According to ML-r2SCAN+rVV10, Si6H8CdO2N2 (space group P21/m) has a Young's modulus of 26 GPa. At the ML-r2SCAN+rVV10 level, Si3SnSe8 (space group P3212) shows a Young's modulus of 34 GPa. According to ML-r2SCAN, V6SiGe7As4Rh2 (space group R-3) has a Young's modulus of 243 GPa. According to ML-r2SCAN+rVV10, SnHf2Se6 (space group R-3m) has a Young's modulus of 45 GPa. According to ML-r2SCAN, V3Mo2Cr4 (space group P-3m1) has a Young's modulus of 237 GPa. At the ML-r2SCAN level, C6H3Br3O2 (space group P212121) shows a Young's modulus of 15 GPa. At the ML-r2SCAN level, Bi2Co4Ga2Nb4BaP2 (space group I-42d) shows a Young's modulus of 164 GPa. According to ML-r2SCAN, Mo2MnV (space group Fm-3m) has a Young's modulus of 255 GPa. According to ML-r2SCAN, NiWO4 (space group P-421m) has a Young's modulus of 229 GPa. According to ML-r2SCAN, SnRuCr2 (space group P21/m) has a Young's modulus of 161 GPa. According to ML-r2SCAN, Ru4P3 (space group I4/mmm) has a Young's modulus of 233 GPa. According to ML-r2SCAN, ZnLiB (space group P-6m2) has a Young's modulus of 126 GPa. According to ML-r2SCAN+rVV10, YTbSr12Te16 (space group R3) has a Young's modulus of 49 GPa. At the ML-r2SCAN level, Ir3Sc6Na3Ra6O26 (space group P1) shows a Young's modulus of 152 GPa. At the ML-r2SCAN level, La2Ni4BiGe3 (space group I-4m2) shows a Young's modulus of 110 GPa. According to ML-r2SCAN, AgCuLa (space group C2/m) has a Young's modulus of 49 GPa. At the ML-r2SCAN+U level, Mo6Ca7O24 (space group P1) shows a Young's modulus of 114 GPa. At the ML-r2SCAN+rVV10 level, Zn4Pt3Ta3Tl6As10 (space group P-4m2) shows a Young's modulus of 48 GPa. According to ML-r2SCAN, ZrAl3Pt2 (space group Pmma) has a Young's modulus of 185 GPa. At the ML-r2SCAN+U level, CoNa3O4 (space group Pmn21) shows a Young's modulus of 45 GPa. According to ML-r2SCAN, Pd2CaSrP2 (space group P-3m1) has a Young's modulus of 99 GPa. According to ML-r2SCAN, TaTiSi (space group I4/mmm) has a Young's modulus of 179 GPa. According to ML-r2SCAN, Sr2IrZn (space group Amm2) has a Young's modulus of 53 GPa. At the ML-r2SCAN level, Au4Rh12Pd8Zn6Y3 (space group Pmmm) shows a Young's modulus of 165 GPa. According to ML-r2SCAN+rVV10, ZnAgP (space group F-43m) has a Young's modulus of 60 GPa. According to ML-r2SCAN, CuZn15Si16O16N16 (space group P1) has a Young's modulus of 172 GPa. At the ML-r2SCAN level, GaNi6Te2 (space group I4mm) shows a Young's modulus of 137 GPa. At the ML-r2SCAN level, SnAg5Tc2 (space group Pbam) shows a Young's modulus of 109 GPa. According to ML-r2SCAN+rVV10, Sn3Ge3S2 (space group P42/n) has a Young's modulus of 51 GPa. According to ML-r2SCAN, Be2Co2V (space group I4/mmm) has a Young's modulus of 285 GPa. According to ML-r2SCAN, InTi4C2Te (space group P-6m2) has a Young's modulus of 246 GPa. At the ML-r2SCAN+rVV10 level, CoZnAg2S3 (space group Pnma) shows a Young's modulus of 52 GPa.